# Surrogate-model predictions for materials that may not exist

We ran ML-r²SCAN on tetragonal Sr2PdPt3Al4 [No. 115] and found that its elastic anisotropy index Aᵁ is 1.39.